Compound, Space group, System, Functional, Remark, Result
BiSn3Ti12, No. 47, "neutral Bi monovacancy (V_Bi), bismuth-rich environment", ML-r2SCAN meta-GGA, -, formation energy 3.76 eV
cubic La2Hf2O7(110)/rhombohedral Al2O3(01-12) heterostructure, -, -, ML-r2SCAN+rVV10 with HSE06 band edges, -, valence band offset ΔEv (positive if lower in the substrate) 0.58 eV
FeNbNi, No. 74, -, ML-r2SCAN meta-GGA, -, unscreened plasma frequency 2.69 eV
AsCr7Pa7Se43SiZn14, No. 1, -, ML-DFT (PBEsol), without LO-TO splitting, highest optical phonon frequency at Γ 319 cm⁻¹
In3N5Y2, No. 10, -, ML-r2SCAN meta-GGA, without LO-TO splitting, highest optical phonon frequency at Γ 628 cm⁻¹
Re(0001) on top of C-terminated Ti3AlC(001), -, -, ML-r2SCAN+rVV10, this method failed a lab check, W_sep 4.36 J m⁻²
Ga4As19Se77 glass (at.%), -, -, ML-r2SCAN+D3, a learned potential made the glass, formation energy per atom (ΔEf) -0.02 eV atom⁻¹
Ga7As4Sb10S79 glass (at.%), -, -, ML-r2SCAN+D3, a learned potential made the glass, formation energy per atom (ΔEf) -0.10 eV atom⁻¹
Ba2N4O4RuTh3(102) slab, No. 4, from the bulk band edges, ML-HSE06 hybrid DFT, -, ionisation energy 3.26 eV
V4Zr4Mo3, C2/m, (110) surface, ML-r2SCAN meta-GGA, -, surface energy per unit area 2.16 J m⁻²
Ga2Rh3Sc(0001) slab, No. 164, -, ML-r2SCAN meta-GGA, -, vacuum work function 4.62 eV
W(110) on top of diamond-type C(001), -, -, ML-r2SCAN+rVV10 with HSE06 band edges, -, electron injection barrier 4.23 eV